{"formula": "Y₃Ni₂Pt₇", "sg": "R-3m", "xc": "ML-r2SCAN meta-GGA", "reflectance R(λ_dip) [%]": 56.8}
{"formula": "MgIn₂GeN₄", "sg": "Pm", "xc": "ML-r2SCAN meta-GGA", "m_h* (∥ c) [mₑ]": 2.34}
{"formula": "K₃VOS₃", "sg": "Cmc2₁", "case": "300 K", "xc": "ML-r2SCAN meta-GGA", "heat-capacity-weighted relative anharmonic linewidth (% of phonon frequency)": 5.48}
{"formula": "BaScAgO2S", "sg": "Cmcm", "xc": "ML-r2SCAN+rVV10 shifted to the HSE06 gap", "RI at 589 nm (along c)": 2.39}